None of the values below was calculated or measured; each is a machine-learned estimate of what the named method would yield. Some random noise has been added.

For the separation energy per unit area (after relaxation, impurity kept on the side that minimizes the energy) for the Cu(111)/Sc-terminated ScB2(0001) stack with 1.0e15 F atoms per square centimetre between the layers (remark: not checked against measurements), the ML-estimated DFT (r2SCAN) value is about 0.3 J/m^2.
For the impurity-modified work of separation for a film of Cr(110) on C-terminated WC(0001) with 0.58 ML of N at the interface (remark: not checked against measurements), the ML-estimated DFT (r2SCAN) value is 4.09 J/m^2.
In ML-estimated DFT (r2SCAN), the interfacial dopant segregation energy associated with a substitutional P atom in the interfacial region of Sr/Si(100) (remark: an idealized interface) is -1.41 eV.
The ML-estimated r²SCAN+rVV10 value of the work of adhesion (energy per area to part the interface into relaxed surfaces, leaving the impurity where the energy is lower) for the Ag(111)/CoSi2(111) boundary decorated with F impurities at 9.4e14 cm⁻² (remark: this method has passed no lab check, and failed one on pairs that react) is 0.8 J/m^2.
We consider substitutional Be at the Si(110) face beneath a layer of ScIr (relaxed from COD 1537629) (remark: an idealized interface), for which the ML-estimated DFT (r2SCAN) segregation energy (energy change on moving the dopant from inside the semiconductor to its most stable interface site) is -1.20 eV.
For the incremental interstitial binding energy of the defect in diamond-cubic Ge (Fd-3m) made by adding the O interstitial to the dopant-decorated vacancy P2V (remark: all defects neutral), ML-estimated hybrid DFT (HSE06) yields about 2.1 eV.
Checked the ML-estimated hybrid DFT (HSE06) cumulative binding energy for a vacancy decorated with one B and three Sn on adjacent substitutional sites in diamond-cubic germanium (remark: all defects neutral) and got 2.1 eV.
Result for a pair made of Co on the Si site and an Al interstitial defect (Co(Si)–Al(i)) in zinc-blende Si0.5Ge0.5 (atomically ordered alloy), ML-estimated hybrid DFT (HSE06) level, binding energy (positive if they attract) (between neutral defects): 2.62 eV.
Q: What is the ML-estimated hybrid DFT (HSE06) Eb for neutral defects (> 0 is attractive) for Sc in an interstitial position adjacent to Ta in an interstitial position in zinc-blende Si0.5Ge0.5 (No. 216, atomically ordered alloy)? A: about 1.36 eV.
In this work, the pair binding energy (neutral pair from neutral constituents, positive if bound) for gold in an interstitial position neighboring chlorine in an interstitial position (Auᵢ–Clᵢ) in α-SnO at the ML-estimated hybrid DFT (HSE06) level is about 0.01 eV.
Method: ML-estimated hybrid DFT (HSE06); property: interstitial trapping energy (energy before capture minus energy after, neutral charge states throughout); structure: an interstitial Zn atom added to the P4V complex in diamond cubic Si (Fd-3m); value: 4.3 eV.
What does ML-estimated DFT (r2SCAN) give for the bulk-to-interface segregation energy of an interface between Mo and Si(111) containing interstitial Zn (remark: an idealized interface)? -2.04 eV.
Turning to interstitial H next to interstitial Zn in α-quartz SiO2 (P3221), the ML-estimated hybrid DFT (HSE06) binding energy (positive if they attract) (between neutral defects) amounts to 1.5 eV.
Property: impurity-modified work of separation; system: AgMg(110) on MoB(112) with C at 1/2 monolayer coverage where the two meet (remark: this method has passed no lab check, and failed one on pairs that react); ML-estimated r²SCAN+rVV10 value: about 2.2 J/m^2.
